Predictions of a model fitted to DFT for possibly hypothetical materials (not calculations)

Formula	Symmetry	Case	Method	Remark	Result
BaSc2(SeO3)4	P-1	F on O's site, in the growth that favours it most	ML-r²SCAN with HSE06 band edges	further charges may be stable	formation energy with the Fermi level at midgap 1.29 eV
hexagonal OSeW	#187	H_i defect, defect formation energy minimized over growth conditions	ML-r²SCAN+rVV10 with HSE06 band edges	further charges may be stable	formation energy with the Fermi level at midgap 1.25 eV
tetragonal Ag2CuPSe4	#82	H_i defect	an ML model of the study of a defect (r²SCAN, against HSE06's band edges)	further charges may be stable	E_f(defect) at E_F = (E_V + E_C)/2 for the most favorable chemical potentials 1.51 eV
orthorhombic Al2As2Ga2O9	#55	Ni_As defect, defect formation energy minimized over growth conditions	ML-r²SCAN with HSE06 band edges	further charges may be stable	formation energy with the Fermi level at midgap 1.64 eV
tetragonal LaO4V	#141	P_O defect, defect formation energy minimized over growth conditions	ML-r²SCAN with HSE06 band edges	further charges may be stable	formation energy with the Fermi level at midgap 3.52 eV
monoclinic Ge3Mg2O8	#12	H_i defect, defect formation energy minimized over growth conditions	ML-r²SCAN with HSE06 band edges	further charges may be stable	formation energy with the Fermi level at midgap 0.43 eV
cubic Mg6O8Ti	#225	Ni_O defect, defect formation energy minimized over growth conditions	ML-r²SCAN with HSE06 band edges	further charges may be stable	formation energy with the Fermi level at midgap 3.00 eV
monoclinic C13H11N3O5	#4	H_i defect	an ML model of the study of a defect (r²SCAN, against HSE06's band edges)	further charges may be stable	E_f(defect) at E_F = (E_V + E_C)/2 for the most favorable chemical potentials 0.96 eV
monoclinic AgBaInTe3	#11	Te_In defect, defect formation energy minimized over growth conditions	ML-r²SCAN+rVV10 with HSE06 band edges	further charges may be stable	formation energy with the Fermi level at midgap 1.34 eV
orthorhombic ordered CdSe0.25S0.75	#31	H_i defect	an ML model of the study of a defect (r²SCAN, against HSE06's band edges)	further charges may be stable	E_f(defect) at E_F = (E_V + E_C)/2 for the most favorable chemical potentials 1.20 eV
CuCrP2S6	C2/c	P vacancy, in the growth that favours it most	ML-r²SCAN+rVV10 with HSE06 band edges	further charges may be stable	formation energy with the Fermi level at midgap 1.97 eV
Ga2SbAs	Pmc21	Mg on Sb's site, in the growth that favours it most	ML-r²SCAN with HSE06 band edges	further charges may be stable	formation energy with the Fermi level at midgap 1.37 eV